All values below are estimates from a machine-learned model of what the named method would give, not calculations or measurements. Some random noise has been added.

Density functional theory with ML-predicted HSE06 puts the binding energy (cost of moving the two defects far apart, all species neutral) for the Fe interstitial adjacent to interstitial Zr in rock-salt MgO at 4.4 eV.
If ML-predicted HSE06 is used for a complex of Nb at an interstitial site and the Zr-on-N substitution at nearest-neighbour separation in orthorhombic Si2N2O, the resulting pair binding energy (neutral charge states, negative if unbound) is 4.2 eV.
The pair binding strength (energy by which the neutral pair lies below its separate neutral constituents) obtained with ML-predicted HSE06 for P occupying one Mo site and an added Pd atom on top of the layer on neighbouring sites in monolayer MoTe2 is about 3.3 eV.
If you need the pair binding strength (energy by which the neutral pair lies below its separate neutral constituents) for a pair of adjacent defects in Si2N2O (Cmc21) comprising a single Zn atom replacing Si and Cl substituting for O, ML-predicted HSE06 gives 6.5 eV.
System: Si2N2O with Au at an interstitial site sitting right next to a single Be atom replacing Si (remark: all defects neutral); functional: ML-predicted HSE06; defect-defect binding energy: 2.8 eV.
With exchange and correlation described by ML-predicted HSE06, the pair binding energy (neutral charge states, negative if unbound) for the nearest-neighbour pair of an extra C atom between lattice sites and the Au-on-Sn substitution in SnO2 is about 2.8 eV.
The ML-predicted HSE06 data give the neutral complex binding energy for the W interstitial in the first coordination shell of one Al atom in place of a host Si atom in orthorhombic Si2N2O as 5.39 eV.
